# Machine-learning estimates for real and hypothetical materials (not calculations)

Co/InAs(110)
functional: ML-r²SCAN
interface energy: 1.7 J/m²

Ti3Ir on β-Ga2O3(100)
functional: ML-r²SCAN
interface energy: -3.3 J/m²

Ni₄B₃/CdSe(101̄0)
functional: ML-r²SCAN
interface energy: 1.4 J/m²

CuGa₂/F-terminated diamond(001)
functional: ML-r²SCAN
interface energy: -3.3 J/m²

LaSi₂/CdSe(0001̄)
functional: ML-r²SCAN
interface energy: -1.3 J/m²

YH2 on GaSb(110)
functional: ML-r²SCAN
interface energy: 0.2 J/m²

CuS₂/Ga₂AsP(001)
functional: ML-r²SCAN
interface energy: 0.0 J/m²

TaSi₂/InP(110)
functional: ML-r²SCAN
interface energy: 1.6 J/m²

W5Si3 on GaN(000-1)
functional: ML-r²SCAN
interface energy: 1.9 J/m²

PtSi/ZnTe(001)
functional: ML-r²SCAN
interface energy: 0.8 J/m²

YGa/ZnS(001)
functional: ML-r²SCAN
interface energy: -1.5 J/m²

V₂C/6H-SiC(0001)
functional: ML-r²SCAN
interface energy: 2.7 J/m²

ScPd/ZnO(0001̄)
functional: ML-r²SCAN
interface energy: -3.9 J/m²

WC/InGaP₂(001)
functional: ML-r²SCAN
interface energy: 2.1 J/m²

NbCrN on SiGe(110)
functional: ML-r²SCAN
interface energy: 0.6 J/m²

ScIr/Si(110), with interfacial Mg
functional: ML-r²SCAN
interface energy: 0.4 J/m²

La₄Rh₃/InAs(110)
functional: ML-r²SCAN
interface energy: -1.3 J/m²

ZrCo₂/AlGaAs₂(001)
functional: ML-r²SCAN
interface energy: 0.6 J/m²

ScNi/InGaAs₂(001)
functional: ML-r²SCAN
interface energy: -0.6 J/m²

Ti₃Ga/AlSb(001)
functional: ML-r²SCAN
interface energy: 0.7 J/m²

ScAs on BAs(001)
functional: ML-r²SCAN
interface energy: 1.1 J/m²

PdSn₄/Si(110), with interfacial C
functional: ML-r²SCAN
interface energy: 0.9 J/m²

MgB2 on diamond(110)
functional: ML-r²SCAN
interface energy: 4.0 J/m²

PtIn₂/6H-SiC(0001)
functional: ML-r²SCAN
interface energy: 1.7 J/m²

ScGa₂/6H-SiC(0001̄)
functional: ML-r²SCAN
interface energy: 1.5 J/m²

Hf₅Si₃/Si(111), with interfacial B
functional: ML-r²SCAN
interface energy: 0.9 J/m²

ErPt₃/GaAs(001)
functional: ML-r²SCAN
interface energy: 0.4 J/m²

ZrIr₂/Si(111), with interfacial Ti
functional: ML-r²SCAN
interface energy: -0.3 J/m²

Hf₂Si/ZnSe(110)
functional: ML-r²SCAN
interface energy: 0.5 J/m²

NbSi2 on Cd2SeTe(001)
functional: ML-r²SCAN
interface energy: 1.4 J/m²

VCoSi/Si(110), with interfacial Se
functional: ML-r²SCAN
interface energy: 1.3 J/m²

Ni₄B₃/β-Ga₂O₃(100)
functional: ML-r²SCAN
interface energy: 1.8 J/m²